| crystal | symmetry | system | functional | remark | result |
|---|---|---|---|---|---|
| CaF2(111)/CuInO2(01-12) junction | - | - | ML-r2SCAN+rVV10 | this method failed a lab check | work per unit area to separate the interface into two free surfaces 0.8 J/m^2 |
| NiTlF5 | No. 15 | (001)-oriented surface, from the bulk band edges | ML-HSE06 | - | E_vac − E_VBM 9.7 eV |
| ordered Sr0.875Ca0.125Br2O6 | No. 164 | temperature: 300 K | ML-r2SCAN | - | lattice thermal conductivity κ_pure of isotopically pure material 1.0 W m-1 K-1 |
| Nb2O5(110)/TiAl(101) interface | - | - | ML-r2SCAN+rVV10 with HSE06 band edges | - | ΦBn 0.3 eV |
| Sn2Ni27Co4Fe2Zn | No. 115 | - | ML-r2SCAN | - | plasma frequency 4.3 eV |
| amorphous Si91Hf9 oxide | - | - | ML-r2SCAN | a learned potential made the glass | ε(0) 4.4 |
| GaAs0.9375Sb0.0625/GaAs0.0625P0.75Sb0.1875 on InAs(001) | - | - | ML-HSE06 + SOC | this method failed a lab check | CBO (second layer − the first layer) 0.3 eV |
| SnZn8 | No. 63 | (101)-oriented surface | ML-r2SCAN | - | electron work function 4.2 eV |
| CdZnTe2(110) with a VNi3 overlayer | - | - | ML-r2SCAN with HSE06 band edges | this method failed a lab check | ΦBn 0.4 eV |
| 4H-SiC(0001) with a HfNi2Ga overlayer | - | - | ML-r2SCAN | - | interfacial energy γ 1.5 J/m^2 |
| Bi0.5La0.5ScO3/BaSnO3, pseudomorphic on SrTiO3(001) | - | - | an ML model of a dielectric-dependent hybrid + SOC | this method failed a lab check | VBO (first layer − the second layer) 1.7 eV |
| Ca3Sn4PRh2O16 | No. 62 | - | ML-r2SCAN | without LO-TO splitting | highest phonon wavenumber at q = 0 (without LO–TO splitting) 909 cm⁻¹ |
| SrHfO3/SrSnO3, pseudomorphic on SrHf0.25Ti0.75O3(001) | - | - | an ML model of a dielectric-dependent hybrid + SOC | this method failed a lab check | CBO (second layer − the first layer) -2.1 eV |
| NbN(100)/monolayer arsenene | - | - | ML-r2SCAN+rVV10 with HSE06 band edges | this method failed a lab check | ΦBn 0.3 eV |
| ZrN(100) deposited on NiWO4(010) | - | - | ML-r2SCAN+rVV10 with HSE06 band edges | this method failed a lab check | ΦBn 0.5 eV |
| Cu2VO7Sb | No. 1 | - | ML-r2SCAN | without LO-TO splitting | highest phonon wavenumber at q = 0 (without LO–TO splitting) 939 cm⁻¹ |
| Y3CuTe2 | Immm | - | ML-r2SCAN+rVV10 | - | plasma frequency 2.5 eV |
| ZnNi8Y3 | No. 160 | (11-20)-oriented surface | ML-r2SCAN | - | electron work function 3.7 eV |
| Ti2O3F2 | No. 141 | - | ML-HSE06 | - | predicted E_gap 4.0 eV |
| two-layer In2Se5 | - | - | ML-r2SCAN+rVV10 | this method failed a lab check | energy per unit area required to separate the layers 0.32 J/m^2 |
| SrAg2GeSe2S2 | C2 | temperature: 300 | ML-r2SCAN+D4 | - | isotopically pure average lattice thermal conductivity at 300 K (r2SCAN, BTE) 0.6 W m-1 K-1 |
| RbCaF5·H2S | No. 8 | - | ML-r2SCAN+rVV10 | - | rigidity modulus 13 GPa |
| YLiS2 | No. 166 | (10-14)-oriented surface, from the bulk band edges | ML-HSE06 | - | E_vac − E_VBM 5.9 eV |
| a-Hf-Zr-Ta-Si-O (cation ratio Hf:Zr:Ta:Si = 35:28:27:10) | - | - | ML-r2SCAN | a learned potential made the glass | ε(0) 18 |
| Ga3Sc | No. 63 | - | ML-r2SCAN+rVV10 | - | predicted E_gap 0.0 eV |
| Cd2AuMg | No. 139 | (116)-oriented surface | ML-PBEsol | - | electron work function 4.1 eV |
| P3AsSe6 | No. 11 | - | ML-r2SCAN+rVV10 | without LO-TO splitting | highest phonon wavenumber at q = 0 (without LO–TO splitting) 452 cm⁻¹ |
| GeO2 | No. 60 | Cl_O center | ML-HSE06 | further charges may be stable | charge-state transition level (0/-) referenced to the VBM 4.2 eV |
| P63/mmc Li3As(0001) on 4H SiC(11-20) | - | - | ML-r2SCAN+rVV10 with HSE06 band edges | - | VBO (film − the substrate) 0.8 eV |
| P63/mmc BN(0001) on Pnnm RuAs2(010) | - | - | ML-r2SCAN+rVV10 with HSE06 band edges | - | VBO (film − the substrate) -1.1 eV |
| NiAs2 on InAlP2(001) | - | - | ML-r2SCAN | - | interfacial energy γ 0.9 J/m^2 |
| Rb2BiMoO8Ta | No. 73 | - | ML-r2SCAN | without LO-TO splitting | highest phonon wavenumber at q = 0 (without LO–TO splitting) 956 cm⁻¹ |